Surrogate-model predictions

estimated r2SCAN+rVV10 run on film of Pt (001) on NaCl (110) (remark: this method failed a lab check: a work of adhesion's change between two substrates) finished: work of separation = 0.7 J/m²
estimated r2SCAN+rVV10 run on Aem2 Ta3S2 (010) deposited on R3m GeTe (11-20) (remark: this method failed a lab check: work of separation) finished: work of separation = 0.5 J/m²